Machine-learning estimates, not calculations

Q: What does surrogate r2SCAN+rVV10 give for NbIr₃(100)/LaScO₃(001) (remark: this method failed a lab check: work of separation)?
A: The work of separation is 2.22 J/m².

Q: What does surrogate r2SCAN+rVV10 give for In(101)/CoSn(0001)?
A: The work of separation is 2.67 J/m².

Task: estimate the surrogate r2SCAN+rVV10 result for VTc(111)/CuCl(110) (remark: this method failed a lab check: work of separation).
Answer: work of separation 2.35 J/m²

Q: What does surrogate r2SCAN+rVV10 give for HoTl(110)/RbSmO₂(10-14) (remark: this method failed a lab check: work of separation)?
A: The work of separation is 1.1 J/m².